Machine-learning estimates, not calculations

Formula, Symmetry, Case, Method, Remark, Result
wurtzite AlN, P6₃mc, Mn–Li complex (Mn_Al–Liᵢ), ML-DFT-HSE06, shallow levels aren't counted, transition level above valence band (+2/+1) 0.7 eV
alpha-GaN, -, Y–vacancy complex (Y_Ga–V_N), ML-estimated DFT-HSE06, shallow levels aren't counted, transition level above valence band (0/-1) 3.1 eV
4H-SiC, P63mc, C on Si's site next to interstitial Cu, estimated DFT-HSE06, -, binding energy (positive if they attract) (C_Si(0) + Cu_i(0) → C_Si–Cu_i(0)) 1.55 eV
zinc-blende GaP, -, Mg–Cl complex (Mg_Ga–Clᵢ), ML-estimated DFT-HSE06, -, binding energy (positive if they attract) (between neutral defects) 1.97 eV
beta-Ga₂O₃, -, Ge–Si complex (Ge_Ga–Si_O), ML-DFT-HSE06, -, binding energy (positive if they attract) (Ge_Ga(+1) + Si_O(+4) → Ge_Ga–Si_O(+5)) -1.01 eV
GaAs, F4̄3m, "interstitial Ta (Taᵢ) diffusion, zinc-blende, q=+2", ML-estimated DFT-HSE06, -, migration barrier 1.9 eV
ZnSe, F4̄3m, "interstitial Si (Siᵢ) diffusion, zinc-blende, q=+4", estimated DFT-r2SCAN, -, migration barrier 1.47 eV
rhombohedral AlLaO₃, -, vacancy–Na complex (V_Al–Naᵢ), estimated DFT-HSE06, -, binding energy (positive if they attract) (between neutral defects) 5.91 eV
Sc₂O₃, Ia3̄, "O-vacancy-assisted migration of O-site S, bixbyite, q=0", ML-DFT-r2SCAN, -, migration barrier 3.05 eV
HfO₂, Pca2₁, Lu–Sc complex (Lu_Hf–Sc_Hf), surrogate DFT-HSE06, -, binding energy (positive if they attract) (Fermi level at mid-gap) -0.15 eV
BAs, F4̄3m, "interstitial La (Laᵢ) diffusion, zinc-blende, q=+3", estimated DFT-r2SCAN, -, migration barrier 2.49 eV
alpha-Al2O3, R-3c, Be on Al's site next to Ti on Al's site, estimated DFT-HSE06, shallow levels aren't counted, transition level above valence band (-1/-2) 6.82 eV
monoclinic ZrO₂, -, Ba–Ta complex (Ba_Zr–Ta_Zr), ML-estimated DFT-HSE06, shallow levels aren't counted, transition level above valence band (+2/+1) 0.54 eV
c-BN, -, Ga–Sn complex (Ga_N–Sn_B), ML-DFT-HSE06, -, binding energy (positive if they attract) (Fermi level at the conduction band's bottom) 1.74 eV
C, Fd-3m, Si on C's site next to interstitial Ni, estimated DFT-HSE06, -, binding energy (positive if they attract) (between neutral defects) 0.25 eV
NiSi₂, Fm3̄m, "Ni-vacancy-assisted migration of Ni-site Ca, fluorite-type", ML-DFT-r2SCAN, -, migration barrier 3.34 eV
cassiterite (SnO₂), -, Al–Cu complex (Al_Sn–Cu_Sn), ML-estimated DFT-HSE06, shallow levels aren't counted, transition level above valence band (-3/-4) 2.82 eV
cubic Y2O3, Ia-3, Ge on Y's site next to interstitial Co, surrogate DFT-HSE06, shallow levels aren't counted, transition level above valence band (+2/0) 3.28 eV
InP, F4̄3m, "interstitial Cr (Crᵢ) diffusion, zinc-blende, q=+3", surrogate DFT-HSE06, -, migration barrier 1.54 eV
β-Si3N4, P63/m, B on Si's site next to a vacancy of Si, ML-estimated DFT-HSE06, shallow levels aren't counted, transition level above valence band (+1/0) 0.4 eV
TiO₂, I4₁/amd, "interstitial H (Hᵢ) diffusion, anatase, q=-1", ML-predicted DFT-r2SCAN, -, migration barrier 0.67 eV
sinoite (Si₂N₂O), -, O–F complex (O_N–Fᵢ), ML-predicted DFT-HSE06, -, binding energy (positive if they attract) (Fermi level at mid-gap) 2.33 eV
alpha-quartz SiO₂, -, As–Cu complex (As_Si–Cuᵢ), ML-DFT-HSE06, shallow levels aren't counted, transition level above valence band (+3/+2) 0.39 eV
ordered Hf₀.₅Zr₀.₅O₂, Pc, "C–Li complex (C_O–Li_Zr), atomically ordered alloy", ML-estimated DFT-HSE06, -, binding energy (positive if they attract) (Fermi level at the host's own trapped hole's level) 2.83 eV
bixbyite In2O3, Ia-3, Ag on In's site next to interstitial H, surrogate DFT-HSE06, -, binding energy (positive if they attract) (between neutral defects) 2.39 eV
InGaZnO4, P2/m, "Be on Ga's site next to Na on Ga's site, an ordered alloy", ML-predicted DFT-HSE06, shallow levels aren't counted, transition level above valence band (-1/-2) 1.42 eV
zinc-blende AlAs, F4̄3m, Li–Ta complex (Li_Al–Ta_Al), ML-predicted DFT-HSE06, shallow levels aren't counted, transition level above valence band (0/-1) 1.53 eV
diamond cubic Si, Fd3̄m, I–Zn complex (I_Si–Zn_Si), surrogate DFT-HSE06, shallow levels aren't counted, transition level above valence band (+1/0) 0.95 eV
fluorite CeO2, -, complex formed by a B atom occupying a Ce lattice site and a Fe atom occupying a Ce lattice site, estimated DFT-HSE06, -, binding energy (positive if they attract) (B_Ce(-1) + Fe_Ce(-2) → B_Ce–Fe_Ce(-3)) 0.3 eV
2H-WSe₂, -, N–Ni complex (N_Se–Niᵢ), ML-estimated DFT-HSE06, shallow levels aren't counted, transition level above valence band (0/-1) 1.21 eV